AlSnBiPb₂ (Cmmm)
functional: ML-r2SCAN+rVV10
total DOS at the Fermi energy: 0.421 per eV per atom

CsSrCrCl₆ (P312)
functional: ML-r2SCAN+U+rVV10
maximum magnetic moment on an individual atom: 2.73 Bohr magnetons

Ce₂SbS₂ (I4/mmm)
functional: ML-DFT (r2SCAN)
Poisson's ratio (μ): 0.255

Cd₄TeSe₃ (R3m), neutral v_{Se}, μ_Se at the Se-rich limit
functional: ML-r2SCAN+rVV10
change in total magnetic moment: -0.01 Bohr magnetons

AgAu2B3 (R-3c)
functional: ML-DFT (r2SCAN)
650 nm reflectance: 51.2 %

K2CaUSe4 (P-3m1)
functional: ML-r2SCAN+rVV10
energy difference from the first conduction band to the next with the same spin: 0.11 eV

CsPdIO₆ (P2/c)
functional: ML-r2SCAN shifted to the HSE06 gap
long-wavelength Δn: 0.220

amorphous B60H40 at 2.759 g/cm³
functional: ML-r2SCAN+rVV10
remark: a learned potential made the glass; the potential biases the coordination
average CN: 5.9

Ba₆CsS₂Br₃ (C2/m)
functional: ML-r2SCAN+rVV10
ρ0λ along the best axis: 33.6 ×10⁻¹⁶ Ω m²

As₅F₃ (P3̄)
functional: ML-r2SCAN+rVV10
tensile modulus: 25.1 GPa

CaZnOSe (Cmcm), T/K = 300
functional: ML-DFT (r2SCAN)
κ-weighted median phonon relaxation time: 5.5 ps

Sc₁₄Al₁₄Mo₃Au₉ (R3̄m)
functional: ML-DFT (r2SCAN)
dielectric loss factor ε″ at 633 nm wavelength: 22.9

Ag₂MgPdF₆ (C2/m)
functional: ML-r2SCAN + spin-orbit coupling
spin-splitting coefficient α for conduction electrons: 0.0000 eV Å

P₂₄H₃₄O₁₄ (P1̄)
functional: ML-r2SCAN+rVV10
E(VB) − E(VB−1): 0.286 eV

La4Y2Sn4Ge3Te2As3 (P1)
functional: ML-DFT (r2SCAN)
second-order elastic constant C33: 101 GPa

CrGa2Fe4CoO12 (C2/m)
functional: ML-r2SCAN+U
second-order elastic constant C44: 88.1 GPa